Predictions of a model fitted to DFT for materials that may not exist (not first-principles results):

With ML-r²SCAN, we obtain for a (110)-oriented surface of SrAl4S7 (strontium aluminum sulfide) in C2/c (from the bulk band edges) an IP of 6.3 eV.
With ML-r²SCAN, we obtain for the (11-20) surface of GeSiO4 in P3121 (from the bulk band edges) an IP of 9.1 eV.
Calculations on the (100) surface of C4H4AgN3O2 in Pca21 (from the bulk band edges) with ML-r2SCAN+rVV10 yield an IP of 5.6 eV.
Calculations on the (101) surface of Tl2VSe2F in P21/m (from the bulk band edges) with ML-HSE06 yield an IP of 4.9 eV.
Calculations on a (110)-oriented surface of CdZn2Be2Te5 (cadmium zinc beryllium telluride) in I-42d (from the bulk band edges) with ML-r2SCAN+rVV10 yield an IP of 5.4 eV.
With ML-HSE06, we obtain for a (100)-oriented surface of CuPdVO6 (copper palladium vanadium oxide) in P4_2nm (from the bulk band edges) an IP of 8.2 eV.
With ML-HSE06, we obtain for a (051)-oriented surface of Pt31WS32 (platinum tungsten sulfide) in Imm2 (from the bulk band edges) an IP of 5.9 eV.
Calculations on a (010)-oriented surface of ordered Ga0.5Al0.5Sb0.0625As0.5P0.4375 in P1 (from the bulk band edges) with ML-HSE06 yield an IP of 5.6 eV.
Calculations on the (010) surface of PdPbAu2Br2O11 in P-1 (from the bulk band edges) with ML-r2SCAN+rVV10 yield an IP of 6.8 eV.
Calculations on a (110)-oriented surface of kotoite (Mg3(BO3)2) (from the bulk band edges) with ML-HSE06 yield an IP of 7.9 eV.
With ML-HSE06, we obtain for a (131)-oriented surface of SrPt(PO4)2 in C2/m (from the bulk band edges) an IP of 8.2 eV.
Calculations on a (130)-oriented surface of Mg4PNSe in Cmcm (from the bulk band edges) with ML-HSE06 yield an IP of 4.6 eV.
With ML-r²SCAN, we obtain for the (11-20) surface of Pb5ThHf4O15 in R3c (from the bulk band edges) an IP of 5.4 eV.
With ML-r²SCAN, we obtain for the (10-17) surface of Ba3Nb2O8 in R-3m (from the bulk band edges) an IP of 6.2 eV.
With ML-HSE06, we obtain for a (201)-oriented surface of NbOBr2 in C2 (from the bulk band edges) an IP of 6.6 eV.
Calculations on a (001)-oriented surface of Pb3S(SH)2I2 in C2/m (from the bulk band edges) with ML-r²SCAN yield an IP of 6.0 eV.
Calculations on a (111)-oriented surface of YTaNb2O6 (yttrium tantalum niobium oxide) in Amm2 (from the bulk band edges) with ML-HSE06 yield an IP of 4.0 eV.
Calculations on a (0001)-oriented surface of MnPdTeO6 in P-31c (from the bulk band edges) with ML-r2SCAN+U yield an IP of 6.8 eV.
Calculations on a (13-1)-oriented surface of Cs3SiSe3 in C2/m (from the bulk band edges) with ML-r2SCAN+rVV10 yield an IP of 3.4 eV.
With ML-HSE06, we obtain for the (10-1) surface of BaMg5O6 in C2/m (from the bulk band edges) an IP of 4.9 eV.
Calculations on the (210) surface of Cs3Na3Pd2Br5F5 in P4/mbm (from the bulk band edges) with ML-r²SCAN yield an IP of 5.7 eV.
Calculations on a (0001)-oriented surface of Tl6O2Se in P31m (from the bulk band edges) with ML-HSE06 yield an IP of 4.6 eV.
With ML-HSE06, we obtain for the (001) surface of K2MnNb2O7 in P-421m (from the bulk band edges) an IP of 3.6 eV.
With ML-r2SCAN+rVV10, we obtain for the (101) surface of Tl6SBr4 in P4/mnc (from the bulk band edges) an IP of 5.0 eV.
With ML-r²SCAN, we obtain for a (11-20)-oriented surface of CdIrF6 (cadmium iridium fluoride) in R-3 (from the bulk band edges) an IP of 7.5 eV.
With ML-HSE06, we obtain for the (100) surface of LaZr6TaO18 in I41md (from the bulk band edges) an IP of 6.8 eV.
Calculations on the (011) surface of AlC8O4F4·4H2O in P-1 (from the bulk band edges) with ML-HSE06 yield an IP of 7.8 eV.
With ML-r²SCAN, we obtain for a (10-11)-oriented surface of CaGa2Ge2O8 in P-3 (from the bulk band edges) an IP of 8.1 eV.
Calculations on a (100)-oriented surface of pyrochlore Bi2Ti2O7 (from the bulk band edges) with ML-r²SCAN yield an IP of 5.9 eV.
Calculations on a (110)-oriented surface of ordered Ge0.5Si0.5S2 in I-4 (from the bulk band edges) with ML-HSE06 yield an IP of 7.3 eV.
With ML-HSE06, we obtain for the (100) surface of Rb2Al2Sb2O7 in P-4m2 (from the bulk band edges) an IP of 6.2 eV.
With ML-HSE06, we obtain for a (210)-oriented surface of Ga2HfO5 (gallium hafnium oxide) in Pnma (from the bulk band edges) an IP of 8.3 eV.